Neural-network predictions for known or invented materials.

ML-r2SCAN+rVV10 predicts that the (001) facet of GeMnTe₃ (P2₁/m) has a work function of 5.08 eV.

ML-r2SCAN+rVV10 predicts that amorphous Si62Ti38 oxynitride with 46% N (remark: a learned potential made the glass) has a formation energy of -2.16 eV/atom.

ML-r2SCAN+rVV10 with HSE06 band edges gives the Hg₂GeSe₄(001)/SnO(001) heterojunction a valence offset (film less substrate) of -0.97 eV.

ML-HSE predicts that CaNiO₈Se₂ (R3̄) has a predicted band gap of 5.00 eV.

ML-r2SCAN+rVV10 with HSE06 band edges predicts that the ZnO(101̄0)/LaOBr(001) heterojunction has a valence offset (film less substrate) of 1.15 eV.

ML-r2SCAN+rVV10 gives glassy B-C-H-Ir (28 at.% C, 7 at.% H and 4 at.% Ir, balance B, 2.004 g/cm3) (remark: a learned potential made the glass) a Young's modulus of 213 GPa.

ML-r2SCAN+rVV10 predicts that LiTb2LuZn2Te3S4 (Cmcm) (remark: 4f levels left out) has a predicted band gap of 1.59 eV.

ML-r²SCAN gives glassy hafnium titanium lanthanum oxide (Ti/(Hf+Ti+La) = 0.22, La/(Hf+Ti+La) = 0.09) (remark: a learned potential made the glass) a static dielectric constant of 21.4.